Estimates for ideal, clean interfaces

surrogate r2SCAN+rVV10 run on orthorhombic PtGe2(101) on top of orthorhombic Ta5B6(010) finished: work of separation = 3.46 J/m²
surrogate r2SCAN+rVV10 run on P4/nmm BaHBr(001) on I4/mmm Ca4Sb2O(001) finished: work of separation = 0.65 J/m²
surrogate r2SCAN+rVV10 run on tetragonal VNi3(112) on top of cubic BaF2(111) (remark: this method failed a lab check: work of separation) finished: work of separation = 0.8 J/m²
surrogate r2SCAN+rVV10 run on tetragonal Zr2Si(001) on top of L12 NbRh3(110) finished: work of separation = 4.95 J/m²
surrogate r2SCAN+rVV10 run on tetragonal Ta2B(211) on top of α-Li3N(11-20) (remark: this method failed a lab check: work of separation) finished: work of separation = 2.82 J/m²
surrogate r2SCAN+rVV10 run on ε-Cu15Si4(110) on top of B20 PdGa(110) finished: work of separation = 3.09 J/m²
surrogate r2SCAN+rVV10 run on rhombohedral LaCuO2(01-12) on top of hexagonal ZnS(10-10) finished: work of separation = 0.81 J/m²
surrogate r2SCAN+rVV10 run on P4/mmm FeNi(100) on I4/mcm Mo5Si3(100) finished: work of separation = 4.8 J/m²
surrogate r2SCAN+rVV10 run on hexagonal Ho(10-11) on top of cubic CaF2(111) (remark: this method failed a lab check: work of separation) finished: work of separation = 0.81 J/m²
surrogate r2SCAN+rVV10 run on tetragonal NbPd3(001) on top of orthorhombic Sr2Nb2O7(010) (remark: this method failed a lab check: work of separation) finished: work of separation = 1.82 J/m²
surrogate r2SCAN+rVV10 run on cubic PdCu3(110) on top of tetragonal Ba3SiO5(110) (remark: this method failed a lab check: work of separation) finished: work of separation = 1.31 J/m²
surrogate r2SCAN+rVV10 run on P6/mmm NdGa2(10-12) on P4/mmm TiAlN2(001) [rock salt (100)] finished: work of separation = 1.88 J/m²
surrogate r2SCAN+rVV10 run on tetragonal Ba2Nb5O9(001) on top of tetragonal SrS2(001) (remark: this method failed a lab check: work of separation) finished: work of separation = 2.01 J/m²
surrogate r2SCAN+rVV10 run on hexagonal Pt2Ge(10-10) on top of cubic MgTe2(100) (remark: this method failed a lab check: work of separation) finished: work of separation = 1.37 J/m²
surrogate r2SCAN+rVV10 run on hexagonal Hf5Al3N(0001) on top of hexagonal Hf5Si3(0001) finished: work of separation = 4.48 J/m²
surrogate r2SCAN+rVV10 run on Fd-3m Ge(110) on Ibam SiSe2(010) finished: work of separation = 0.18 J/m²
surrogate r2SCAN+rVV10 run on cubic MgPd(110) on top of rhombohedral InSe(0001) (remark: this method failed a lab check: work of separation) finished: work of separation = 0.67 J/m²
surrogate r2SCAN+rVV10 run on I4/mmm Ca4As2O(001) on Aea2 Si2CN4(100) finished: work of separation = 1.37 J/m²
surrogate r2SCAN+rVV10 run on hexagonal Mg(0001) on top of cubic LaPd3(110) finished: work of separation = 2.68 J/m²
surrogate r2SCAN+rVV10 run on Hf(0001) on B-ended MgB2(10−14) (aluminium diboride structure) (remark: this method has passed no lab check, and failed one on pairs that react) finished: work of separation = 3.52 J/m²
surrogate r2SCAN+rVV10 run on orthorhombic Cu2SnTe3(010) on top of orthorhombic CaTi2O4(021) finished: work of separation = 1.52 J/m²
surrogate r2SCAN+rVV10 run on Imma Zn2SnO4(001) [spinel (100)] on Pm-3m KMgH3(100) finished: work of separation = 0.97 J/m²
surrogate r2SCAN+rVV10 run on tetragonal AgAlSe2(101) on top of cubic KCl(100) finished: work of separation = 0.38 J/m²
surrogate r2SCAN+rVV10 run on rhombohedral SrNiF6(10-10) on top of monoclinic TiS3(10-1) finished: work of separation = 0.43 J/m²
surrogate r2SCAN+rVV10 run on Zr(0001) on Mg-ended MgB2(0001) (aluminium diboride structure) (remark: this method has passed no lab check, and failed one on pairs that react) finished: work of separation = 2.61 J/m²
surrogate r2SCAN+rVV10 run on P42/mnm MoO2(100) on R-3m Bi2Se3(0001) (remark: this method failed a lab check: work of separation) finished: work of separation = 0.2 J/m²
surrogate r2SCAN+rVV10 run on orthorhombic Co2Si(100) on top of monoclinic HfS3(001) (remark: this method failed a lab check: work of separation) finished: work of separation = 2.04 J/m²
surrogate r2SCAN+rVV10 run on I4/mcm Cr5B3(001) on Pm-3m LuPd(100) finished: work of separation = 4.05 J/m²
surrogate r2SCAN+rVV10 run on TiO2(101) [I41/amd] on top of pyrite-type RuTe2(110) finished: work of separation = 0.31 J/m²
surrogate r2SCAN+rVV10 run on TiO2(110) [P42/mnm] on top of orthorhombic SrGa2Te4(110) finished: work of separation = 0.57 J/m²
surrogate r2SCAN+rVV10 run on cubic BaMoO3(110) on top of CsCl-type HoHg(100) finished: work of separation = 2.85 J/m²
surrogate r2SCAN+rVV10 run on L12 VIr3(110) on top of orthorhombic Ge2ON2(110) (remark: this method failed a lab check: work of separation) finished: work of separation = 2.74 J/m²